ML-r2SCAN with HSE06's shift predicts that glassy CaZrLaOx (Ca:Zr:La = 43:37:20) (remark: a learned potential made the glass; this method failed a lab check) has a predicted Tauc bandgap Eg of 5.20 eV.
ML-r2SCAN with HSE06's shift gives glassy Nb–In–Te (7 at.% Nb, 6 at.% In and 87 at.% Te) (remark: a learned potential made the glass; this method failed a lab check) a predicted Tauc bandgap Eg of 0.60 eV.
ML-r2SCAN with HSE06's shift predicts that glassy HfGeAlOx (Hf:Ge:Al = 70:21:9) (remark: a learned potential made the glass; this method failed a lab check) has a predicted Tauc bandgap Eg of 5.34 eV.
ML-r2SCAN with HSE06's shift predicts that amorphous Mg61Al25W14 oxide (remark: a learned potential made the glass; this method failed a lab check) has a predicted Tauc bandgap Eg of 4.52 eV.
ML-r2SCAN with HSE06's shift predicts that glassy TaBHfOx (Ta:B:Hf = 74:13:13) (remark: a learned potential made the glass; this method failed a lab check) has a predicted Tauc bandgap Eg of 4.74 eV.
ML-r2SCAN with HSE06's shift predicts that amorphous Zn37Hf23Si23Ga17 oxide (remark: a learned potential made the glass; this method failed a lab check) has a predicted Tauc bandgap Eg of 4.38 eV.
ML-r2SCAN with HSE06's shift gives glassy Ag–Te (63 at.% Ag and 37 at.% Te) (remark: a learned potential made the glass; this method failed a lab check) a predicted Tauc bandgap Eg of 1.07 eV.
ML-r2SCAN with HSE06's shift gives amorphous Nb57Ti26Zr17 oxide (remark: a learned potential made the glass; this method failed a lab check) a predicted Tauc bandgap Eg of 4.15 eV.
ML-r2SCAN with HSE06's shift predicts that glassy hafnium yttrium aluminum oxide (Y/(Hf+Y+Al) = 0.12, Al/(Hf+Y+Al) = 0.09) (remark: a learned potential made the glass; this method failed a lab check) has a predicted Tauc bandgap Eg of 5.53 eV.
ML-r2SCAN with HSE06's shift predicts that glassy Bi-Ta-O-N (cation ratio Bi:Ta = 82:18, N/(N+O) = 0.07) (remark: a learned potential made the glass; this method failed a lab check) has a predicted Tauc bandgap Eg of 3.09 eV.
ML-r2SCAN with HSE06's shift predicts that glassy BSnSiInOx (B:Sn:Si:In = 41:34:17:8) (remark: a learned potential made the glass; this method failed a lab check) has a predicted Tauc bandgap Eg of 3.80 eV.
ML-r2SCAN with HSE06's shift predicts that glassy ZrNbHfOx (Zr:Nb:Hf = 62:29:9) (remark: a learned potential made the glass; this method failed a lab check) has a predicted Tauc bandgap Eg of 4.40 eV.
ML-r2SCAN with HSE06's shift gives amorphous Si55Ni22Y15Al8 oxynitride with 18% N (remark: a learned potential made the glass; this method failed a lab check) a predicted Tauc bandgap Eg of 4.64 eV.
ML-r2SCAN with HSE06's shift predicts that glassy Hf-Zr-O-N (cation ratio Hf:Zr = 65:35, N/(N+O) = 0.49) (remark: a learned potential made the glass; this method failed a lab check) has a predicted Tauc bandgap Eg of 3.11 eV.
ML-r2SCAN with HSE06's shift predicts that glassy titanium lanthanum oxide (La/(Ti+La) = 0.19) (remark: a learned potential made the glass; this method failed a lab check) has a predicted Tauc bandgap Eg of 4.15 eV.
ML-r2SCAN with HSE06's shift predicts that glassy Ge–Sb–Se (34 at.% Ge, 15 at.% Sb and 51 at.% Se) (remark: a learned potential made the glass; this method failed a lab check) has a predicted Tauc bandgap Eg of 0.91 eV.
ML-r2SCAN with HSE06's shift predicts that glassy PBTeOx (P:B:Te = 69:23:8) (remark: a learned potential made the glass; this method failed a lab check) has a predicted Tauc bandgap Eg of 5.29 eV.
ML-r2SCAN with HSE06's shift gives amorphous Sn57Ta26Fe17 oxide (remark: a learned potential made the glass; this method failed a lab check) a predicted Tauc bandgap Eg of 3.52 eV.
ML-r2SCAN with HSE06's shift predicts that glassy Lu-Zr-Hf-O-N (cation ratio Lu:Zr:Hf = 53:27:20, N/(N+O) = 0.12) (remark: a learned potential made the glass; this method failed a lab check) has a predicted Tauc bandgap Eg of 4.05 eV.
ML-r2SCAN with HSE06's shift predicts that glassy ScZnSrOx (Sc:Zn:Sr = 43:39:18) (remark: a learned potential made the glass; this method failed a lab check) has a predicted Tauc bandgap Eg of 4.11 eV.
ML-r2SCAN with HSE06's shift gives glassy Lu-B-O-N (cation ratio Lu:B = 72:28, N/(N+O) = 0.39) (remark: a learned potential made the glass; this method failed a lab check) a predicted Tauc bandgap Eg of 3.73 eV.
ML-r2SCAN with HSE06's shift gives glassy AlHfTiLaOx (Al:Hf:Ti:La = 70:14:12:4) (remark: a learned potential made the glass; this method failed a lab check) a predicted Tauc bandgap Eg of 4.45 eV.
ML-r2SCAN with HSE06's shift gives glassy SiAlBOx (Si:Al:B = 74:24:2) (remark: a learned potential made the glass; this method failed a lab check) a predicted Tauc bandgap Eg of 6.86 eV.
ML-r2SCAN with HSE06's shift predicts that glassy Y-Ba-O-N (cation ratio Y:Ba = 85:15, N/(N+O) = 0.48) (remark: a learned potential made the glass; this method failed a lab check) has a predicted Tauc bandgap Eg of 2.73 eV.
ML-r2SCAN with HSE06's shift gives amorphous Ta38Al35Hf27 oxide (remark: a learned potential made the glass; this method failed a lab check) a predicted Tauc bandgap Eg of 4.93 eV.
ML-r2SCAN with HSE06's shift gives glassy AlHfTiOx (Al:Hf:Ti = 36:35:29) (remark: a learned potential made the glass; this method failed a lab check) a predicted Tauc bandgap Eg of 4.31 eV.
ML-r2SCAN with HSE06's shift predicts that glassy NbBTeOx (Nb:B:Te = 71:21:8) (remark: a learned potential made the glass; this method failed a lab check) has a predicted Tauc bandgap Eg of 4.09 eV.
ML-r2SCAN with HSE06's shift predicts that glassy niobium aluminum oxide (Al/(Nb+Al) = 0.07) (remark: a learned potential made the glass; this method failed a lab check) has a predicted Tauc bandgap Eg of 4.17 eV.
ML-r2SCAN with HSE06's shift gives amorphous Ge27Si17Se56 (remark: a learned potential made the glass; this method failed a lab check) a predicted Tauc bandgap Eg of 1.42 eV.
ML-r2SCAN with HSE06's shift predicts that amorphous Si86W14 oxide (remark: a learned potential made the glass; this method failed a lab check) has a predicted Tauc bandgap Eg of 4.97 eV.
ML-r2SCAN with HSE06's shift gives glassy Nb–In–Te (31 at.% Nb, 24 at.% In and 45 at.% Te) (remark: a learned potential made the glass; this method failed a lab check) a predicted Tauc bandgap Eg of 1.26 eV.
ML-r2SCAN with HSE06's shift gives glassy Ag–Si–Te–Se (6 at.% Ag, 5 at.% Si, 11 at.% Te and 78 at.% Se) (remark: a learned potential made the glass; this method failed a lab check) a predicted Tauc bandgap Eg of 0.96 eV.